Surrogate-model predictions

wurtzite ZnO, first-neighbour pair formed by an interstitial Co atom and the Na-on-Zn substitution | estimated HSE06 (remark: shallow levels aren't counted) | position of the +1/0 level above the VBM: 1.85 eV
rutile GeO2 (space group P42/mnm), nearest-neighbor pair of a zirconium atom occupying a germanium site and arsenic at a germanium site | surrogate HSE06 | binding energy (positive if they attract) (Fermi level at the conduction band's bottom): 0.39 eV
SnO2 (space group P42/mnm), Co migration by the interstitial mechanism, rutile, charge +1 | estimated HSE06 | migration enthalpy: 0.39 eV
θ-Al2O3, Sc at a site normally held by Al next to N occupying one O site | ML-predicted HSE06 | binding energy (positive if they attract) (N_O(+1) + Sc_Al(0) → N_O–Sc_Al(+1)): 0.03 eV
wurtzite GaN (space group P63mc), C on N's site next to Se on N's site | estimated HSE06 | energy released by the reaction C_N(0) + Se_N(+1) → C_N–Se_N(+1): 0.27 eV
β-Ga2O3 (space group C2/m), nearest-neighbor pair of interstitial Fe and Fe substituting for Ga | surrogate HSE06 | complex binding energy for total charge -1: 0.43 eV
C (space group Fd-3m), Co on C's site next to Sn on C's site | ML-HSE06 | equilibrium binding energy at mid-gap: -0.02 eV
polar orthorhombic HfO2, nearest-neighbor pair of Nb substituting for Hf and Al in place of one Hf atom | estimated HSE06 | binding energy for all-neutral constituents: 3.21 eV
A-La2O3, complex of Se at an O site and a La atom at an interstitial site | ML-predicted HSE06 (remark: shallow levels aren't counted) | +5/+3 ionization level above the VBM: 1.31 eV
zinc-blende GaP (space group F-43m), Sc_Ga-Ti_Ga pair | estimated HSE06 | energy gain upon Sc_Ga(0) + Ti_Ga(0) → Sc_Ga–Ti_Ga(0): 0.08 eV
bulk 2H-MoS2, nearest-neighbour configuration of Ge on the Mo sublattice and F at a site normally held by S | ML-estimated HSE06 | energy lowering upon pairing, F_S(0) + Ge_Mo(-2) → F_S–Ge_Mo(-2): 0.67 eV
zinc-blende SiGe (space group F-43m), nearest-neighbor pair of phosphorus replacing a germanium atom and cadmium substituting for silicon, an ordered alloy | ML-estimated HSE06 | binding energy for all-neutral constituents: 1.88 eV